Surrogate-model predictions

α-quartz SiO2, first-neighbour pair formed by the H_i defect and Ag substituting for Si; surrogate HSE06 (remark: shallow levels aren't counted); 0/-1 level relative to the VBM: 2.16 eV
HfZrO4 (Pc), Be_Hf-H_i pair, an ordered alloy; ML-predicted HSE06 (remark: shallow levels aren't counted); transition level above valence band (+1/-1): 1.1 eV
baddeleyite-type HfO2, Cu_i-Na_i pair; ML-predicted HSE06 (remark: shallow levels aren't counted); -1/-2 level relative to the VBM: 5.67 eV
bixbyite In2O3, Ag_In-Be_In complex; ML-HSE06 (remark: shallow levels aren't counted); transition level above valence band (-2/-3): 2.14 eV
C-type Y2O3, nearest-neighbor pair of Sb on the Y site and N on the O site; ML-estimated HSE06 (remark: shallow levels aren't counted); +5/+4 charge-state transition energy above the VBM: 0.75 eV
hafnon, HfSiO4, Ti on Si's site next to Zr on Hf's site; estimated HSE06 (remark: shallow levels aren't counted); transition level above valence band (+1/0): 0.17 eV
rutile TiO2 (P42/mnm), 1NN complex of In on the Ti sublattice with the Sb-on-Ti substitution; surrogate HSE06 (remark: shallow levels aren't counted); E(+2/+1) − E_VBM: 0.24 eV
α-Al2O3, nearest-neighbor pair of an O_i interstitial and Ta in place of one Al atom; ML-HSE06 (remark: shallow levels aren't counted); +2/0 level, VBM-referenced: 2.78 eV
zinc-blende GaSb (F-43m), substitutional bromine on the antimony sublattice next to substitutional phosphorus on the gallium sublattice; ML-estimated HSE06 (remark: shallow levels aren't counted); transition level above valence band (+1/0): 0.48 eV
zinc-blende GaAs (F-43m), In on Ga's site next to interstitial vanadium (V, which isn't a vacancy); ML-DFT-HSE06 (remark: shallow levels aren't counted); (0/+) charge transition level above the VBM: 1.17 eV
monoclinic ZrO2, Sn_Zr substitution beside La in place of one Zr atom; ML-HSE06 (remark: shallow levels aren't counted); (0/-1) level measured from the valence band maximum: 0.93 eV
zinc-blende SiC, nearest-neighbour pair of the O-on-C substitution and the Ca-on-C substitution; ML-estimated HSE06 (remark: shallow levels aren't counted); thermodynamic charge transition level (+1/0) from the valence band: 1.09 eV